Surrogate-model predictions

| compound | functional | remark | work of separation [J/m^2] |
|---|---|---|---|
| hexagonal PtSb (10-10)/Pu2C3-type Y2C3 (100) | ML-estimated r2SCAN+rVV10 | - | 1.9 |
| orthorhombic Cu2GeTe3 (010)/tetragonal Rb2CaH4 (001) | ML-estimated r2SCAN+rVV10 | this method failed a lab check: work of separation | 0.41 |
| SiO2 (101) (P41212)/rhombohedral CuAlO2 (11-20) | ML-estimated r2SCAN+rVV10 | - | 1.41 |
| cubic HfW2 (111)/hexagonal YCu5 (11-21) | ML-estimated r2SCAN+rVV10 | - | 4.1 |
| Pb (111)–B-terminated CuAl2-structured Mo2B (001) interface | ML-estimated r2SCAN+rVV10 | this method has passed no lab check, and failed one on pairs that react | 1.6 |
| P-62m Pt2Ge(11-21) on Pnma K2SO4(100) | ML-estimated r2SCAN+rVV10 | this method failed a lab check: work of separation | 0.38 |
| rhombohedral RbNdSe2 (10-14)/tetragonal AgAlS2 (110) | ML-estimated r2SCAN+rVV10 | - | 0.55 |
| hexagonal Ti5Si3 (0001)/cubic Cs2PbCl6 (111) | ML-estimated r2SCAN+rVV10 | this method failed a lab check: work of separation | 2.4 |
| Sc (0001)–V-terminated aluminium diboride-structured VB2 (0001) interface | ML-estimated r2SCAN+rVV10 | this method has passed no lab check, and failed one on pairs that react | 3.76 |
| Fm-3m Al(111) on Pnma Ca2Ge(011) | ML-estimated r2SCAN+rVV10 | this method failed a lab check: work of separation | 1.21 |
| antifluorite Ir2P (111)/trigonal SrGeTeO6 (0001) | ML-estimated r2SCAN+rVV10 | this method failed a lab check: work of separation | 0.48 |
| Ag(001) on MoSi-ended Mo3Si(001) (A15 structure) | ML-estimated r2SCAN+rVV10 | this method has passed no lab check, and failed one on pairs that react | 2.31 |
| hexagonal Hf5Ge3 (10-10)/antifluorite Ir2P (110) | ML-estimated r2SCAN+rVV10 | - | 4.52 |
| hexagonal BN (0001)/L-Mg2NF (001) | ML-estimated r2SCAN+rVV10 | - | 0.41 |
| B2 PrMg (100)/hexagonal ScB2 (11-20) | ML-estimated r2SCAN+rVV10 | - | 2.94 |
| P4/mbm Nb3B2(100) on Pnma IrSi(010) | ML-estimated r2SCAN+rVV10 | - | 4.63 |